Crystal	Space group	Method	Estimated band gap [eV]
AuRhMg3	Cmcm, No. 63	ML-r2SCAN meta-GGA	0.00